amorphous SiO₂/HfO₂ with a mixed-oxide dipole layer (75% Zr, 25% P) | ML-r2SCAN meta-GGA (remark: a learned potential made the glass; this method failed a lab check; the HfO2 is largely crystalline) | threshold shift: -0.179 V
Si₀.₆₈Sr₀.₂₈Al₀.₀₄O₁.₂₅₈N₀.₂₉₅ glass | ML-r²SCAN+rVV10 (remark: a learned potential made the glass) | formation energy: -2.72 eV/atom
Co(0001) on V2O5(001) (shcherbinaite structure) | ML-r²SCAN+rVV10 with HSE06 band edges | electron barrier: 0.46 eV
(0001) W₂B₃ surface (space group P6₃/mmc, no. 194) | an ML model of the study of adsorption in HSE06+D4 (starting from r²SCAN's structures) | adsorption energy of O by HSE06+D4: -1.46 eV
AgSn₃Hg₂₄Te₂₄S₈ (space group P2₁/c, no. 14) | ML-r²SCAN+rVV10 | bulk modulus: 33.9 GPa
La₂Ti₃CuS₃O₇ (space group Cc, no. 9) | ML-r²SCAN+U (remark: without LO-TO splitting) | highest zone-center phonon frequency: 774 cm⁻¹
ScMn₂Ga₅Pd₂Au (space group P4̄m2, no. 115) | ML-r²SCAN, from the Fermi surface | mean plasma frequency: 3.75 eV
largely disordered BaRe on HfSiO₄ | ML-r2SCAN meta-GGA (remark: a learned potential made the glass; this method failed a lab check) | effective work function: 3.51 eV
Ba4HfGa4Se3S9 (space group C2/c), (100) surface, from the bulk band edges | ML-r²SCAN+rVV10 | ionization potential: 5.26 eV
Y3Au4Sn4 (space group Immm) | ML-r2SCAN meta-GGA | formation energy: -0.69 eV per atom
HfSiO₄(110)/ScAl₃N₄(010) [wurtzite (11-20)] stack | ML-r²SCAN+rVV10 with HSE06 band edges | valence offset (film less substrate): -2.41 eV
ordered Ga₀.₈₇₅Al₀.₁₂₅As (space group F4̄3m, no. 216), As-on-Al antisite | ML-r²SCAN with HSE06 band edges (remark: further charges may be stable) | transition level above valence band (0/-1): 1.66 eV
Y₂RuRh₃Si₄ (space group P4̄m2, no. 115), neutral Y vacancy defect, yttrium chemical potential at its upper limit | ML-r2SCAN meta-GGA | formation energy: 4.60 eV
ZnNiScO₄ (space group C2/c, no. 15) | ML-r²SCAN+U | estimated band gap: 0.52 eV
GeAsSe (space group Pnna, no. 52), F-for-Se substitution | ML-HSE06 hybrid DFT (remark: further charges may be stable) | transition level above valence band (+1/0): 1.25 eV
Hf₀.₈₇Ba₀.₁₃O₀.₁₁₆N₁.₁₇ glass | ML-r²SCAN with HSE06's shift (remark: a learned potential made the glass; this method failed a lab check) | estimated Tauc gap: 2.74 eV